Neural-network predictions for real and hypothetical materials (not first-principles results)

[ML-DFT-r2SCAN] ScGaTeO6 in P-31c: m_h* along c = 2.59 m_0
[ML-DFT-r2SCAN] BiF3 in P63cm: m_h* along c = 3.9 m_0
[ML-r2SCAN+rVV10] C8H8Br4S4Pt in Cmce: m_h* along c = 2.48 m_0
[ML-DFT-r2SCAN] ZnO2 in Pnnm: m_h* along c = 1.29 m_0
[ML-r2SCAN+rVV10] Pb4H5ErN2O7Ge in P21/c: m_h* along c = 1.62 m_0
[ML-DFT-r2SCAN] KSi3AsP2 in Pmc21: m_h* along c = 1.10 m_0
[ML-r2SCAN+rVV10] SnTlCl3 in R3c: m_h* along c = 2.36 m_0
[ML-r2SCAN+rVV10] Al2Sr3P4 in Pnma: m_h* along c = 0.84 m_0
[ML-r2SCAN+rVV10] C18H48Ga5 in R3: m_h* along c = 14.1 m_0
[ML-r2SCAN+rVV10] GaAgI4 in I-4: m_h* along c = 1.44 m_0
[ML-DFT-r2SCAN] PdCs2Br2F4 in I4/mmm: m_h* along c = 1.51 m_0
[ML-r2SCAN+rVV10] SnSi2Se3S3 in R3: m_h* along c = 2.15 m_0
[ML-r2SCAN+rVV10] ZnSrTe2 in Pna21: m_h* along c = 0.75 m_0
[ML-r2SCAN+rVV10] As14P2Se3S21 in R3m: m_h* along c = 3.2 m_0
[ML-r2SCAN+rVV10] Cs2CuNbS4 in Fddd: m_h* along c = 19.2 m_0
[ML-r2SCAN+rVV10] MgHgBe2Se4 in I-42m: m_h* along c = 0.99 m_0
[ML-r2SCAN+U] AlSrFrH6 in Imma: m_h* along c = 1.36 m_0
[ML-DFT-r2SCAN] Hg6Ga13Cr3Mg6S36 in P-1: m_h* along c = 5.8 m_0
[ML-DFT-r2SCAN] KAuTe in Pmma: m_h* along c = 0.84 m_0
[ML-DFT-r2SCAN] LiRu(SO4)2 in C2/m: m_h* along c = 7.9 m_0
[ML-DFT-r2SCAN] Ag2InGdS4 in I-4: m_h* along c = 1.45 m_0
[ML-r2SCAN+U+rVV10] NiAgCsBr4 in I-4: m_h* along c = 5.5 m_0
[ML-DFT-r2SCAN] RhLaS3 in Pnma: m_h* along c = 1.59 m_0
[ML-DFT-r2SCAN] LaErTe3 in Pnma: m_h* along c = 0.67 m_0